amorphous Hf71Ta29 oxide by ML-r²SCAN (remark: a learned potential made the glass) -> dielectric constant κ (static) 19.1
K2NaP (space group P63/mmc, hexagonal) by ML-r²SCAN -> heat of formation -0.40 eV per atom
CaSnAs2 (space group I-42d, tetragonal), Na at the Ca position (NaCa) by ML-r2SCAN with HSE06 band edges (remark: further charges may be stable) -> (0/-) level relative to the valence band maximum 0.02 eV
LaPtCuGa2 (space group P4/nmm, tetragonal) by ML-r²SCAN -> Drude plasma energy ħΩ_p 4.55 eV
La2MgSiO6 (space group R-3, rhombohedral) by ML-HSE -> predicted bandgap 5.93 eV
Ag2SnTeS2 (space group Cmc21), (010) surface by ML-r2SCAN+rVV10 -> VBM depth below vacuum 5.53 eV
LaMgZnGe2 (space group I-4m2, tetragonal) by ML-r²SCAN -> heat of formation -0.56 eV per atom
RbDyS2(0001) (R-3m) on Al4C3(0001) (R-3m) by ML-r2SCAN+rVV10 (remark: this method failed a lab check) -> work of separation 0.14 J/m2
Y2ZnGa10(210) slab (space group P4/m, tetragonal) by ML-r²SCAN -> work function φ 4.17 eV
Sc4SiGe3Se10S (space group P-3m1, trigonal) by ML-HSE -> predicted bandgap 1.14 eV
CaMg4Bi9 (space group I4/mcm) by ML-r²SCAN -> Drude plasma energy ħΩ_p 3.57 eV
CaZnNiF6 (space group P42nm) by ML-r2SCAN+U -> effective mass of holes 14.4 m₀
Cu2BeSnTe2Se2(010) slab (space group C2, monoclinic) by ML-r2SCAN+rVV10 -> VBM depth below vacuum 5.11 eV
junction between SrTi0.75Zr0.25O3 and LaLu0.25Sc0.75O3, pseudomorphic on KNbO3(001) by an ML model of a dielectric-dependent hybrid+SOC (remark: this method failed a lab check) -> ΔEc (LaSc0.75Lu0.25O3 relative to SrZr0.25Ti0.75O3) 2.76 eV
SrPb5Se6 (space group C2/m) by ML-r²SCAN -> predicted bandgap 1.14 eV
junction between In0.1875Ga0.8125As0.375P0.625 and Ga0.4375Al0.5625As, pseudomorphic on GaAs0.5P0.5(001) by ML-HSE06+SOC (remark: this method failed a lab check) -> ΔEc (Al0.5625Ga0.4375As relative to In0.1875Ga0.8125As0.375P0.625) -0.08 eV
Mg5Si2O8Cl2 (space group P21/c, monoclinic), at T = 300 K by ML-r²SCAN -> phonon thermal conductivity of the isotopically pure crystal 5.6 W m-1 K-1
GdSi–AlN(10-10) interface by ML-r2SCAN with HSE06 band edges (remark: this method failed a lab check; 4f levels left out) -> n-type barrier height 2.45 eV
Li2AgN (space group F-43m, cubic) by ML-r²SCAN -> average electron effective mass 0.225 m₀
IrGaSbO6 (space group P42nm, tetragonal) by ML-r2SCAN, quasi-harmonic to first order -> αV/3 at 300 K (r2SCAN) 4.3 ppm/K
Ba12Sb5P2 (space group C2/m, monoclinic) by ML-r2SCAN+rVV10 -> predicted bandgap 0.00 eV
a-Si0.68Al0.32OxNy (N/(N+O) = 0.69) by ML-r2SCAN+rVV10 (remark: a learned potential made the glass) -> mass density 2.98 g/cm^3
YIr2–InP(100) interface by ML-r2SCAN with HSE06 band edges (remark: this method failed a lab check) -> n-type barrier height 0.14 eV
junction between InP0.5625As0.4375 and InP0.75As0.25, pseudomorphic on In0.625Ga0.375As(001) by ML-HSE06+SOC (remark: this method failed a lab check) -> ΔEv (InAs0.4375P0.5625 relative to InAs0.25P0.75) 0.11 eV